Surrogate-model predictions for materials that may not exist

ML-r²SCAN+rVV10 with HSE06 band edges predicts that cobalt disilicide (110)/single-layer arsenene (remark: this method failed a lab check) has an E<sub>c</sub> − E<sub>F</sub> at the interface of 0.74 eV. ML-HSE predicts that C<sub>18</sub>H<sub>10</sub>N<sub>2</sub>S<sub>2</sub> [Pmn2<sub>1</sub>, no. 31] has an estimated electronic band gap of 3.18 eV. ML-r²SCAN with HSE06 band edges predicts that a H interstitial defect (H<sub>i</sub>) in Zr<sub>2</sub>NiPtSn<sub>2</sub> [Pm, no. 6] (in the growth that favours it most) (remark: further charges may be stable) has a formation energy with the Fermi level at midgap of 1.03 eV. an ML model of a dielectric-dependent hybrid+SOC predicts that SrSnO3/Ba0.5Sr0.5HfO3 on Ba0.5Sr0.5ZrO3(001) (remark: this method failed a lab check) has a VBO (first layer relative to the second layer) of -0.09 eV. ML-PBEsol+U gives Cu<sub>2</sub>FeScO<sub>4</sub> [C2/m, no. 12] (remark: without LO-TO splitting) a maximum zone-center phonon frequency (no LO-TO splitting) of 674 1/cm. ML-r²SCAN predicts that the TiNiPb<sub>2</sub>(011) surface [Pmma, no. 51] has a specific surface energy of 0.63 J/m2. ML-RPBE gives the Zn<sub>4</sub>NiPb(110) surface [P4/nbm, no. 125] a ΔE_C (RPBE) of 3.47 eV. ML-r²SCAN with HSE06's shift gives amorphous Hf43Ta21Zr21Si15 oxide (remark: a learned potential made the glass; this method failed a lab check) an estimated E<sub>Tauc</sub> of 5.06 eV. ML-r²SCAN predicts that the copper–silicon anti-site defect pair in SiCu [P4/nmm, no. 129] (charge: 0) has a formation energy of a close antisite pair of 1.18 eV. ML-r²SCAN+rVV10 with HSE06 band edges gives CuZn(110) bonded to yttrium tantalate (−111) an E<sub>c</sub> − E<sub>F</sub> at the interface of 1.73 eV. ML-r²SCAN+rVV10 gives rhodium(001) bonded to W-terminated ditungsten boride (001) (remark: this method failed a lab check) a work of separation of 6.38 J/m2. ML-r²SCAN gives CaRu on amorphous Al2O3 with 2 O/nm² between them (remark: a learned potential made the glass; this method failed a lab check) an EWF of 3.27 eV.